Machine-learning estimates, not calculations

{"compound": "Rh2P(111) [Fm-3m] covered by Ta(100) [Im-3m]", "method": "ML-estimated r²SCAN+rVV10", "W_sep [J/m^2]": 4.4}
{"compound": "P-62m Pd2Si(10-10) on R-3m Bi2Se3(0001)", "method": "ML-estimated r²SCAN+rVV10", "remark": "this method failed a lab check: work of separation", "W_sep [J/m^2]": 0.8}
{"compound": "HfC(100) [Fm-3m] covered by SrSn(010) [Cmcm]", "method": "ML-estimated r²SCAN+rVV10", "W_sep [J/m^2]": 1}
{"compound": "AlGaAs2(001) [P-4m2] [zincblende (100)] covered by AlInAs2(001) [P-4m2] [zincblende (100)]", "method": "ML-estimated r²SCAN+rVV10", "W_sep [J/m^2]": 1.1}
{"compound": "TaB2(10-11) [P6/mmm] covered by Y4C5(010) [Pbam]", "method": "ML-estimated r²SCAN+rVV10", "W_sep [J/m^2]": 2.4}
{"compound": "Lu2WO6(001) [P2/c] covered by Sc2Se3(001) [Fddd]", "method": "ML-estimated r²SCAN+rVV10", "W_sep [J/m^2]": 1.5}
{"compound": "CuSe2(101) [Pnnm] covered by ZrMo2(100) [Fd-3m]", "method": "ML-estimated r²SCAN+rVV10", "W_sep [J/m^2]": 4.3}
{"compound": "Re(0001) [P63/mmc] covered by Ni3Sn4(001) [C2/m]", "method": "ML-estimated r²SCAN+rVV10", "W_sep [J/m^2]": 3.3}
{"compound": "C2/m Al2O3(100) on I-4 ZnAl2Se4(001)", "method": "ML-estimated r²SCAN+rVV10", "W_sep [J/m^2]": 0.5}
{"compound": "WTe2(001) [Pmn21] covered by ZrW2(111) [Fd-3m]", "method": "ML-estimated r²SCAN+rVV10", "W_sep [J/m^2]": 1.9}
{"compound": "Lu2O3(110) [Ia-3] covered by HfB12(110) [Fm-3m]", "method": "ML-estimated r²SCAN+rVV10", "remark": "this method failed a lab check: work of separation", "W_sep [J/m^2]": 2.9}
{"compound": "YVO4(110) [I41/amd] covered by Ta5B6(010) [Cmmm]", "method": "ML-estimated r²SCAN+rVV10", "remark": "this method failed a lab check: work of separation", "W_sep [J/m^2]": 1.4}
{"compound": "TiO2(100) [P42/mnm] covered by TiO(001) [C2/m]", "method": "ML-estimated r²SCAN+rVV10", "remark": "this method failed a lab check: work of separation", "W_sep [J/m^2]": 2.5}
{"compound": "TiIr3(111) [Pm-3m] covered by Er(0001) [P63/mmc]", "method": "ML-estimated r²SCAN+rVV10", "W_sep [J/m^2]": 4.4}
{"compound": "RbHoSe2(10-14) [R-3m] covered by VTc(110) [Pm-3m]", "method": "ML-estimated r²SCAN+rVV10", "remark": "this method failed a lab check: work of separation", "W_sep [J/m^2]": 1.5}
{"compound": "PbSe(100) [Fm-3m] covered by LaSe(100) [Fm-3m]", "method": "ML-estimated r²SCAN+rVV10", "remark": "this method failed a lab check: work of separation", "W_sep [J/m^2]": 1.1}
{"compound": "P63/mmc Ta2AlC(0001) on R-3 CaSnO3(01-12)", "method": "ML-estimated r²SCAN+rVV10", "remark": "this method failed a lab check: work of separation", "W_sep [J/m^2]": 2.8}
{"compound": "ZrN(100) [Fm-3m] covered by MnAl(001) [P4/mmm]", "method": "ML-estimated r²SCAN+rVV10", "W_sep [J/m^2]": 2.5}
{"compound": "P6/mmm LaGa2(0001) on Fd-3m LuRh2(110)", "method": "ML-estimated r²SCAN+rVV10", "W_sep [J/m^2]": 3.7}
{"compound": "BAsO4(100) [I-4] covered by BaS(100) [Fm-3m]", "method": "ML-estimated r²SCAN+rVV10", "W_sep [J/m^2]": 0.4}
{"compound": "NdSb(100) [Fm-3m] covered by YZn(111) [Pm-3m]", "method": "ML-estimated r²SCAN+rVV10", "W_sep [J/m^2]": 1.6}
{"compound": "Ni2In3(10-10) [P-3m1] covered by WN(0001) [P-6m2]", "method": "ML-estimated r²SCAN+rVV10", "W_sep [J/m^2]": 3.9}
{"compound": "Ni3C(10-14) [R-3c] covered by V3Ge(100) [Pm-3n]", "method": "ML-estimated r²SCAN+rVV10", "W_sep [J/m^2]": 4.6}
{"compound": "Im-3m W(111) on P-421c Pd4Se(001)", "method": "ML-estimated r²SCAN+rVV10", "W_sep [J/m^2]": 5.1}
{"compound": "PrHg(110) [Pm-3m] covered by La(0001) [P63/mmc]", "method": "ML-estimated r²SCAN+rVV10", "W_sep [J/m^2]": 1.8}
{"compound": "P213 PtAl(111) on C2/c Y2SiO5(10-1)", "method": "ML-estimated r²SCAN+rVV10", "remark": "this method failed a lab check: work of separation", "W_sep [J/m^2]": 1.2}
{"compound": "Pm-3m LaPd3(100) on I41/a CaWO4(001)", "method": "ML-estimated r²SCAN+rVV10", "remark": "this method failed a lab check: work of separation", "W_sep [J/m^2]": 0.8}
{"compound": "AlTi4N3(0001) [P63/mmc] covered by Ti3O(10-11) [P-31c]", "method": "ML-estimated r²SCAN+rVV10", "W_sep [J/m^2]": 3.8}
{"compound": "Ge(100) [Fd-3m] covered by CoSn2(101) [I4/mcm]", "method": "ML-estimated r²SCAN+rVV10", "remark": "this method failed a lab check: work of separation", "W_sep [J/m^2]": 1.4}
{"compound": "HfB2(0001) [P6/mmm] covered by CrB(010) [Cmcm]", "method": "ML-estimated r²SCAN+rVV10", "W_sep [J/m^2]": 5.6}
{"compound": "Mo5Ge3(110) [I4/mcm] covered by FeRh(100) [Pm-3m]", "method": "ML-estimated r²SCAN+rVV10", "W_sep [J/m^2]": 4.2}
{"compound": "HfZrO4(102) [P21] [ferroelectric hafnia (210)] covered by NiSb2(010) [Pnnm]", "method": "ML-estimated r²SCAN+rVV10", "remark": "this method failed a lab check: work of separation", "W_sep [J/m^2]": 0.6}